Machine-learning estimates, not calculations

tetragonal Ti5Si4(001) on top of rhombohedral Bi(01-12) was studied in surrogate r2SCAN+rVV10, where its work of separation equals 1.9 J/m².
monoclinic Cu2SiS3(010) on top of cubic SrS(100) was studied in surrogate r2SCAN+rVV10, where its work of separation equals 0.5 J/m².
Within surrogate r2SCAN+rVV10, hexagonal Ho(0001) on top of rhombohedral Ti8C5(0001) is found to have a work of separation of 3.6 J/m².
Within surrogate r2SCAN+rVV10, Co(0001) on WC-ended W2C(110) (remark: this method has passed no lab check, and failed one on pairs that react) is found to have a work of separation of 4.3 J/m².
tetragonal LaSF(001) on top of orthorhombic SrHfO3(101) was studied in surrogate r2SCAN+rVV10, where its work of separation equals 1.5 J/m².
Within surrogate r2SCAN+rVV10, Pnma CoB(210) on C2/m Hf2Te(001) is found to have a work of separation of 2 J/m².
Within surrogate r2SCAN+rVV10, Pm-3m MgAu(111) on Pmmn Cu3Sn(100) is found to have a work of separation of 1.9 J/m².
Within surrogate r2SCAN+rVV10, orthorhombic NiGe(101) on top of monoclinic TiS3(001) (remark: this method failed a lab check: work of separation) is found to have a work of separation of 1.1 J/m².